| Formula | Theory | Remark | Interfacial work of separation [J/m2] |
|---|---|---|---|
| P63mc MgTe(11-20) on F-43m ZnSe(110) | ML-r2SCAN+rVV10 | this method failed a lab check | 0.4 |
| tetragonal SnO2 (100) on a cubic ScAuSn (110) substrate | ML-r2SCAN+rVV10 | this method failed a lab check | 2.5 |
| tetragonal V5Si3 (110) on a rhombohedral SmSI (0001) substrate | ML-r2SCAN+rVV10 | this method failed a lab check | 0.5 |
| hexagonal Ti3AlC2 (0001) on a monoclinic Ta2O5 (100) substrate, coincidence cell 2 | ML-r2SCAN+rVV10 | this method failed a lab check | 3.5 |
| hexagonal InGaO3 (0001) on a monoclinic TaSb2 (20-1) substrate | ML-r2SCAN+rVV10 | this method failed a lab check | 1.0 |
| hexagonal TaB2 (10-11) on a cubic Cu3TaSe4 (110) substrate, coincidence cell 2 | ML-r2SCAN+rVV10 | this method failed a lab check | 1.0 |
| orthorhombic Ni2Si (101) on a cubic CeO2 (111) substrate | ML-r2SCAN+rVV10 | this method failed a lab check | 1.8 |
| cubic TiIr3 (100) on a tetragonal BiOCl (001) substrate | ML-r2SCAN+rVV10 | this method failed a lab check | 0.9 |